Surrogate-model predictions

Crystal  Functional  Remark  Work of separation [J/m2]
film of cubic RuAl(111) on cubic Ir(111)  estimated r2SCAN+rVV10  -  4.76
film of delafossite PtCoO2(0001) on hexagonal ZnS(0001)B  estimated r2SCAN+rVV10  this method failed a lab check: work of separation  3.1
P63/mmc Ru(0001) on R-3m HgIn(10-14)  estimated r2SCAN+rVV10  -  2.61
film of cubic MgTe2(100) on tetragonal Zr3GeO8(001)  estimated r2SCAN+rVV10  -  0.63
film of cubic LiBr(110) on cubic BAs(110)  estimated r2SCAN+rVV10  -  0.32
film of orthorhombic ZrSi(111) on tetragonal Ca4As2O(101)  estimated r2SCAN+rVV10  this method failed a lab check: work of separation  1.23
P6/mmm LaZn5(10-10) on Fm-3m BaO(100)  estimated r2SCAN+rVV10  this method failed a lab check: work of separation  0.93
film of orthorhombic ScSi(010) on hexagonal CdS(11-20)  estimated r2SCAN+rVV10  this method failed a lab check: work of separation  1.14
film of trigonal MgCl2(0001) on cubic CsBr(110)  estimated r2SCAN+rVV10  -  0.18
film of tetragonal YB4(001) on hexagonal VP(10-10)  estimated r2SCAN+rVV10  -  2.4
film of face-centered cubic Au(100) on half-Heusler LiAlSi(110)  estimated r2SCAN+rVV10  this method failed a lab check: work of separation  2.28
film of body-centered cubic V(100) on spinel ZnRh2O4(100)  estimated r2SCAN+rVV10  this method failed a lab check: work of separation  4.52